Surrogate-model predictions

crystal & method & remark & work of separation W$_{sep}$ [J/m^2] \\
\hline
trigonal MgBe$_{2}$N$_{2}$ (10$\bar{1}$1)/cubic PbS (100) junction & ML-r2SCAN+rVV10 & - & 0.4 \\
tetragonal MnF$_{2}$ (110)/orthorhombic Ag$_{2}$BaSnS$_{4}$ (001) junction & ML-r2SCAN+rVV10 & - & 0.6 \\
cubic DyH$_{2}$ (111)/monoclinic TaSb$_{2}$ (20$\bar{1}$) junction & ML-r2SCAN+rVV10 & - & 1.6 \\
tetragonal FePt (001)/cubic RuS$_{2}$ (100) junction & ML-r2SCAN+rVV10 & this method failed a lab check: work of separation & 2.7 \\
trigonal Sc$_{2}$C (0001)/orthorhombic V$_{3}$B$_{4}$ (001) junction & ML-r2SCAN+rVV10 & - & 3.1 \\
antifluorite Rh$_{2}$P (111)/cubic Ti$_{2}$C (111) junction & ML-r2SCAN+rVV10 & - & 4.6 \\
cubic Sr$_{3}$SnO (100)/aragonite-type LaBO$_{3}$ (101) junction & ML-r2SCAN+rVV10 & this method failed a lab check: work of separation & 1.3 \\
orthorhombic NiGe (101)/orthorhombic RbO (011) junction & ML-r2SCAN+rVV10 & this method failed a lab check: work of separation & 0.6 \\
I4/mcm Ta2B(101) on I4/mcm CuAl2(101) & ML-r2SCAN+rVV10 & - & 4.7 \\
orthorhombic KAs (001)/cubic MgSe$_{2}$ (100) junction & ML-r2SCAN+rVV10 & - & 0.5 \\
P42/mnm TaO2(110) on P63/mmc NiAs(10-11) & ML-r2SCAN+rVV10 & - & 1.4 \\
MoO$_{2}$ (100)–Ir (001) interface & ML-r2SCAN+rVV10 & this method has passed no lab check, and failed one on pairs that react & 2.3 \\
F-43m ZrCoBi(100) on I-4 ZnIn2Te4(100) & ML-r2SCAN+rVV10 & - & 1.4 \\
orthorhombic ScAlN$_{2}$ (100) [wurtzite (11-20)]/orthorhombic LaOS (110) junction & ML-r2SCAN+rVV10 & - & 1.1 \\
Fm-3m LuN(100) on Fm-3m SrO(100) & ML-r2SCAN+rVV10 & - & 0.6 \\
orthorhombic Ti$_{9}$Se$_{2}$ (100)/orthorhombic NiGe (101) junction & ML-r2SCAN+rVV10 & - & 4.3 \\